Properties predicted by machine learning for known or invented materials (not first-principles results)

Calculations on Mg incorporated on the In sublattice in rhombohedral In₆TeO₁₂ (space group R3̄, rhombohedral) with ML-r²SCAN with HSE06 band edges (remark: further charges may be stable) yield a (0/-) thermodynamic transition level above the valence band edge of 1.18 eV. Calculations on K incorporated on the Ba sublattice in cubic barium difluoride (BaF₂) (space group Fm3̄m, cubic) with ML-r²SCAN with HSE06 band edges (remark: further charges may be stable) yield a (0/-) thermodynamic transition level above the valence band edge of 2.40 eV. Calculations on C incorporated on the O sublattice in hexagonal YCuO₂ (yttrium copper oxide) (space group P6₃/mmc, hexagonal) with ML-HSE06 (remark: further charges may be stable) yield a (0/-) thermodynamic transition level above the valence band edge of 2.14 eV. With ML-DD-RSH-CAM, we obtain for Al on N's site in MgGa2GeN4 (space group I-42m) (remark: further charges may be stable) a (0/-) thermodynamic transition level above the valence band edge of 3.43 eV. With ML-DD-RSH-CAM, we obtain for B incorporated on the C sublattice in rhombohedral C₄In₆O₁₅ (space group R3, rhombohedral) (remark: further charges may be stable) a (0/-) thermodynamic transition level above the valence band edge of 1.76 eV. Calculations on Nb incorporated on the W sublattice in hexagonal tungsten sulfide selenide (WSeS) (space group P6̄m2, hexagonal) with ML-HSE06 (remark: further charges may be stable) yield a (0/-) thermodynamic transition level above the valence band edge of 0.08 eV. With ML-HSE06, we obtain for a S antisite on the Tl site in tetragonal TlGaNiW₄S₁₁ (space group I4̄2m, tetragonal) (remark: further charges may be stable) a (0/-) thermodynamic transition level above the valence band edge of 0.72 eV. Calculations on the S vacancy in rhombohedral Cu₄Hf₇S₁₆ (copper hafnium sulfide) (space group R3̄m, rhombohedral) with ML-HSE06 (remark: further charges may be stable) yield a (0/-) thermodynamic transition level above the valence band edge of 1.51 eV.